Approximate values: calculated results with some random noise added.

According to approximate r2SCAN, the minimum segregation energy for the Ti(Mg) alloy at 900 K equals about 0.03 eV.
Based on approximate LDA (VASP, on a learned potential's structure, mesh ang: 48), the ΔE_seg per defect for a Σ13(510) grain boundary in W with B in hole 1 and B in hole 3 is estimated at -3.47 eV.
For Sr on Hf's site next to Sr on Hf's site in HfO2 (Pca21), approximate HSE06 gives the Ec − ε(2-/-) as about 4.94 eV.
The approximate HSE06 result for the binding energy Eb (neutral defects, positive = bound) of B on C's site next to a vacancy of C in 3C-SiC (F-43m) is 2.3 eV.
According to approximate r2SCAN, the minimum segregation energy for Si in Ru at 400 K equals -1.1 eV.
Note on N_O–V_O in rutile GeO₂: ε(+/2+) − Ev with approximate r2SCAN is about 0.39 eV.
The short answer is that the approximate r2SCAN binding energy Eb ((Ge_Al–Oᵢ)•• from Ge_Al• + Oᵢ•, positive = bound) for Ge on Al's site next to interstitial O in α-Al2O3 (R-3c) is -0.53 eV.
Q: What is the approximate r2SCAN+rVV10 with HSE06 band edges valence band step from Mo₀.₇₅W₀.₂₅Te₂ to MoTeSe for monolayer Mo₀.₇₅W₀.₂₅Te₂ stacked on monolayer MoTeSe (remark: this method failed a lab check: barrier for holes)? A: -0.53 eV.
Using approximate r2SCAN, we find that the lowest energy found at a separation of 4.68 Å relative to the nearest-neighbor pair (charge state 0) for Ga on Zn's site next to Li on Zn's site in InGaZnO4 (P2/m, an ordered alloy) is about 0.24 eV.
If approximate r2SCAN+rVV10 is used for cubic CoO(100) covered by cubic CdSe(100), the resulting work of separation per unit area is about 0.87 J/m².
The 3D migration barrier that approximate HSE06 assigns to Pᵢ diffusion in garnet Y₃Al₅O₁₂ (q=+5) is 3.05 eV.
Q: What is the approximate r2SCAN E_seg (relative to bulk In₀.₅Al₀.₅As) for Cu as an interstitial at the interface of In0.5Al0.5As on In0.5Ga0.5As(001) (0.72×10¹⁴ per cm²)? A: 0.0 eV.
The binding energy Eb ((Ca_Zr–Ca_Zr)× from Ca_Zr× + Ca_Zr×, positive = bound) for Ca_Zr–Ca_Zr in m-ZrO₂ (remark: the host may rearrange around Ca_Zr–Ca_Zr(0); the host may rearrange around Ca_Zr(0)), according to approximate HSE06, is 1.0 eV.
In the case of the Te-on-As substitutional defect at the interface of In₀.₂₅Ga₀.₇₅As on (001)-oriented GaAs (0.78×10¹⁴ atoms/cm²), the E_seg (relative to bulk In₀.₂₅Ga₀.₇₅As) from approximate r2SCAN is 0.02 eV.
Density functional theory with approximate HSE06 puts the migration barrier in the (0 0 1) plane for O migration by the interstitial mechanism in BN (P63/mmc, hexagonal, charge -2) at 0.1 eV.
Going by approximate r2SCAN with HSE06 band edges, the n-type Schottky barrier height for a GdSi/CdZnTe₂(001) Schottky junction (remark: this method failed a lab check: a barrier's change between two contacts on one III–V crystal; this method failed a lab check: a barrier's change between two nitrides or other such compounds on Si or Ge; 4f levels left out) should be 0.57 eV.
